Estimates from a network trained on simulations (not simulated directly):

With ML-G0W0 with spin-orbit coupling, we obtain for Sr8Be2GeSn5Al4O28 [P2, No. 3] an estimated band gap of 5.34 eV.

Calculations on CuFeSc2O6 [Pbcm, No. 57] with ML-HSE06 yield an estimated band gap of 1.78 eV.

Calculations on CdCu3O4 [Pm-3n, No. 223] with ML-HSE06 yield an estimated band gap of 2.28 eV.

With ML-HSE06, we obtain for Ag2MnV3S8 [P2_13, No. 198] an estimated band gap of 0.00 eV.

Calculations on CaGeF6 [R-3, No. 148] with ML-G0W0 with spin-orbit coupling yield an estimated band gap of 11.26 eV.

With ML-HSE06, we obtain for MnInPaO6 [P312] an estimated band gap of 3.62 eV.

Calculations on CuH28C26N4O12 [I4, No. 79] with ML-DD-RSH-CAM with spin-orbit coupling yield an estimated band gap of 6.09 eV.

With ML-HSE06, we obtain for Pr4Ge3S6O6 [C2, No. 5] (remark: 4f levels left out) an estimated band gap of 3.65 eV.